1. K3Li3Ti3Cu3Se13 (P2/m): ML-DFT-r2SCAN bulk modulus B0 30.3 GPa
2. KMoO8P2 (P2_1/c), 300 K: ML-r2SCAN+U lattice thermal conductivity κ_pure of isotopically pure material 0.99 W/m-K
3. tetragonal ThOTe(001)/hexagonal SrIn2P2(0001): ML-r2SCAN+rVV10 (remark: this method failed a lab check) interfacial work of separation 0.76 J m-2
4. Al12Sn12YBi4 (I-43m): ML-DFT-r2SCAN bulk modulus B0 51.2 GPa
5. amorphous Zr0.8Al0.2O1.9/GaN: ML-r2SCAN with hybrid band edges (remark: a learned potential made the glass; this method failed a lab check) electron injection barrier 1.54 eV
6. Ir(100) contact to 1L PdSe2: ML-r2SCAN+rVV10 with HSE06 band edges (remark: this method failed a lab check) n-type Schottky barrier height 1.02 eV
7. monoclinic GdNbO4(110) covered by hexagonal Ti(10-10): ML-r2SCAN+rVV10 with HSE06 band edges (remark: this method failed a lab check; 4f levels left out) n-type Schottky barrier height 0.83 eV
8. a-Co61N24Ta12Cu3: ML-DFT-r2SCAN (remark: a learned potential made the glass; the modulus is about 15% above a fully relaxed glass's) Young's modulus 162 GPa
9. LaBi7S12 (P21/m), neutral S vacancy, S-rich: ML-r2SCAN+rVV10 energy of formation 1.68 eV
10. SnAlCr4C2 (P-6m2), (20-21) facet: ML-RPBE RPBE ΔE_ads(*C) 2.06 eV
11. rhombohedral Sr2NI(10-11)/trigonal ZrSe2(0001) heterostructure: ML-r2SCAN+rVV10 with HSE06 band edges VBM of the film relative to the substrate 0.14 eV
12. Ta(110)/BeAl2O4(100) (olivine structure) interface: ML-r2SCAN+rVV10 (remark: this method failed a lab check) interfacial work of separation 2.05 J m-2